Machine-learning estimates, not calculations

crystal & space group & system & method & remark & result \\
\hline
monoclinic hafnium dioxide & P2₁/c, No. 14 & pair made of a rhenium atom occupying a hafnium lattice site and a fluorine atom occupying an oxygen lattice site & surrogate DFT-HSE06 & shallow levels aren't counted & transition level above valence band (+2/+1) 3.37 eV \\
zinc blende carborundum & - & pair made of interstitial sodium and interstitial cobalt & ML-estimated DFT-HSE06 & - & binding energy (positive if they attract) (Co_i(+2) + Na_i(+1) → Co_i–Na_i(+3)) -0.78 eV \\
alpha-Al2O3 & R-3c & Sr on Al's site next to Y on Al's site & surrogate DFT-HSE06 & - & binding energy (positive if they attract) (Sr_Al(+1) + Y_Al(+1) → Sr_Al–Y_Al(+2)) 0.3 eV \\